Calculated results with some random noise added

{"formula": "monoclinic Ga2O3", "case": "nearest-neighbor pair of Ge in place of one Ga atom and F substituting for O", "xc": "approximate HSE06", "fixed-charge binding energy (q = 0) [eV]": 0.05}
{"formula": "diamond cubic Si", "sg": "Fd-3m", "case": "nearest-neighbor pair of tellurium at a silicon site and sulfur on the silicon site", "xc": "approximate HSE06", "binding energy evaluated at mid-gap [eV]": 1.45}
{"formula": "cubic diamond (C)", "case": "complex of the P-on-C substitution and O at a site normally held by C at nearest-neighbour separation", "xc": "approximate HSE06", "energy lowering upon pairing, O_C(-1) + P_C(0) → O_C–P_C(-1) [eV]": 5.17}
{"formula": "α-quartz SiO2", "sg": "P3221", "case": "one Zr atom in place of a host Si atom as a nearest neighbour of Mg at a site normally held by Si", "xc": "approximate HSE06", "complex binding energy for total charge -2 [eV]": 0.32}
{"formula": "monoclinic ZrO2", "sg": "P21/c", "case": "first-neighbour pair formed by Al occupying one Zr site and Ga on the Zr sublattice", "xc": "approximate HSE06", "energy lowering upon pairing, Al_Zr(0) + Ga_Zr(0) → Al_Zr–Ga_Zr(0) [eV]": 2.12}
{"formula": "HfZrO4", "sg": "Pc", "case": "one La atom in place of a host Hf atom with Y on the Zr sublattice as its nearest neighbour, an ordered alloy", "xc": "approximate HSE06", "remark": "the host may rearrange around La_Hf–Y_Zr(+2); the host may rearrange around La_Hf(+2); the host may rearrange around Y_Zr(+1)", "binding energy when E_F lies at the host's own trapped hole's level [eV]": 0.4}
{"formula": "crystalline InGaZnO4, with Ga and Zn ordered in rows", "case": "nearest-neighbor pair of Al in place of one Zn atom and Al replacing a Zn atom", "xc": "approximate HSE06", "binding energy (positive if they attract) (Fermi level at the valence band's top) [eV]": -0.16}
{"formula": "m-HfO2", "case": "single Li interstitial immediately neighbouring Sn at a site normally held by Hf", "xc": "approximate HSE06", "energy lowering upon pairing, Sn_Hf(-2) + Li_i(+1) → Sn_Hf–Li_i(-1) [eV]": 0.46}
{"formula": "wurtzite GaN", "sg": "P63mc", "case": "In substituting for Ga and an empty N lattice site on neighbouring sites", "xc": "approximate HSE06", "equilibrium binding energy at mid-gap [eV]": 0.76}
{"formula": "3C-SiC", "case": "one Al atom in place of a host Si atom in the first coordination shell of Al on the Si sublattice", "xc": "approximate HSE06", "remark": "Al_Si(0) may not be converged", "pair binding energy at total charge 0 [eV]": 0.14}
{"formula": "zinc-blende GaP", "case": "gallium vacancy paired with a vacancy on the phosphorus site", "xc": "approximate HSE06", "remark": "the host may rearrange around v_Ga–v_P(-4); v_Ga can rearrange into a lower defect; v_P can rearrange into a lower defect", "pair binding energy (v_Ga(-3) + v_P(-1) → v_Ga–v_P(-4)) [eV]": 0.35}
{"formula": "anatase TiO2", "case": "Mg in place of one Ti atom paired with Nb substituting for Ti", "xc": "approximate HSE06", "binding energy (Fermi level at mid-gap) [eV]": 0.19}